Predictions of a model fitted to DFT for possibly hypothetical materials (not calculations).

We ran ML-r2SCAN+rVV10 on Ag₃In₃Al₂P₆ (Cm) and found that its mean linear thermal expansion at 300 K is 6.9 ppm/K.

When V2In5Bi3SbTe (I4mm) is calculated with ML-r2SCAN+rVV10, the bulk modulus is 55 GPa.

When amorphous Sb72Sr28 oxynitride with 36% N is calculated with ML-r2SCAN (remark: a learned potential made the glass), the formation energy is -1.50 eV/atom.

When EuMg3(AlF4)8 (P-1) is calculated with ML-r2SCAN+rVV10, the shear modulus is 47.3 GPa.

When MgSiAu₂O₆ (I4₁/a) is calculated with ML-r2SCAN, the static dielectric constant is 11.1.

We ran ML-r2SCAN+rVV10 on Pnma TlAgTe(101) on P6/mmm LaGa2(0001) (remark: this method failed a lab check) and found that its work of separation is 1.92 J/m².

When a Ca interstitial (Caᵢ) in CaAs₂O₆ (P3̄1m) (Δμ at the growth limit of lowest defect ΔH_f) is calculated with ML-r2SCAN with HSE06 band edges (remark: further charges may be stable), the formation energy with Fermi level in mid gap is 3.33 eV.

We ran ML-r2SCAN+rVV10 on non-crystalline lutetium tantalum zinc oxide (Lu₀.₄₁Ta₀.₃₂Zn₀.₂₇O₁.₆₈₅) (remark: a learned potential made the glass) and found that its density is 8.27 g/cm³.

When NbAu₂/CdS(101̄0) is calculated with ML-r2SCAN with HSE06 band edges (remark: this method failed a lab check), the electron barrier is 0.25 eV.

When AlBiMoO6 (R3) is calculated with ML-r2SCAN+rVV10, the predicted band gap is 2.09 eV.

When ordered Mg₀.₅Zn₀.₅F₂ (Pnc2) is calculated with ML-r2SCAN, the hole mass is 5.5 m_e.

We ran ML-DD-RSH-CAM on Li vacancy in LiAgZnSiO4 (I-4) (remark: further charges may be stable) and found that its transition level above valence band (0/-1) is 1.75 eV.

We ran ML-r2SCAN on Ca2BiGaO6 (P21/c) and found that its shear modulus is 77 GPa.

We ran ML-r2SCAN with HSE06 band edges on a Sc-on-Ga antisite defect (ScGa) in Ga₄ScNaS₈ (Fddd) (remark: further charges may be stable) and found that its transition level above valence band (+1/0) is 0.35 eV.

When NaNbO3/SrZrO3 on AgTaO3(001) is calculated with an ML model of a dielectric-dependent hybrid + spin-orbit coupling (remark: this method failed a lab check), the electron barrier from the first layer into the second is 2.17 eV.

When Pb₂V₂Mn₂Na₂F₁₉ (P1) is calculated with ML-r2SCAN+U, the predicted band gap is 1.31 eV.

When Bi₄HfSc₃ (I4̄) is calculated with ML-r2SCAN+rVV10, the plasma frequency is 2.37 eV.

When Bi₄Ba₄S₁₁ (Pnnm) is calculated with ML-HSE06, the predicted band gap is 1.80 eV.

We ran an ML model of a learned potential on non-crystalline Y-doped Ga₂O₃ (13 cation % Y) and found that its density is 4.40 g/cm³.

We ran an ML model of a dielectric-dependent hybrid + spin-orbit coupling on the NaTa₀.₂₅Sb₀.₇₅O₃/LaAl₀.₂₅Sc₀.₇₅O₃ heterojunction (substrate: PrScO₃(001)) (remark: this method failed a lab check) and found that its electron barrier from the first layer into the second is 3.12 eV.

When AgCaZr₂ (Pnma) is calculated with ML-r2SCAN, the formation energy is 0.01 eV per atom.

When the GaSb/Hg₀.₁₈₇₅Zn₀.₈₁₂₅Te heterojunction (substrate: GaSb(001)) is calculated with ML-HSE06 + spin-orbit coupling (remark: this method failed a lab check), the hole barrier from the first layer into the second is 0.54 eV.

We ran ML-r2SCAN on AcMg9Ag2 (I41/amd) and found that its plasma frequency is 3.07 eV.

When Nb₃La₂O₈S₂ (P3m1) is calculated with ML-HSE06, the electronic permittivity is 5.60.